# Estimates from a network trained on simulations for real and hypothetical materials

ML-DFT (r2SCAN) run on Tl3RhO (Cmcm) finished: ε1 at 633 nm = 4
ML-DFT (r2SCAN) run on SiFeCu (Imma) finished: ε1 at 633 nm = 2
ML-DFT (r2SCAN) run on Ca2Zn5Ga3 (Ibam) finished: ε1 at 633 nm = -5
ML-DFT (r2SCAN) run on Zr2Mn3Al9 (Cmcm) finished: ε1 at 633 nm = 3
ML-DFT (r2SCAN) run on ordered RhSb0.75As0.25 (Pm) finished: ε1 at 633 nm = 8
ML-DFT (r2SCAN) run on GaCu2In2 (C2/m) finished: ε1 at 633 nm = -22
ML-DFT (r2SCAN) run on La2YGa4Co4W31 (Fmmm) finished: ε1 at 633 nm = 2
ML-r2SCAN+U run on Ag2CuZnBr6 (P4/mmm) finished: ε1 at 633 nm = 3
ML-DFT (r2SCAN) run on La2Cu4ZnSn3 (P-4m2) finished: ε1 at 633 nm = 0
ML-DFT (r2SCAN) run on Ti2PdAs2 (C2/m) finished: ε1 at 633 nm = 3
ML-DFT (r2SCAN) run on YRh2In5 (Immm) finished: ε1 at 633 nm = -2
ML-DFT (r2SCAN) run on Ca5Al2 (Ibam) finished: ε1 at 633 nm = -7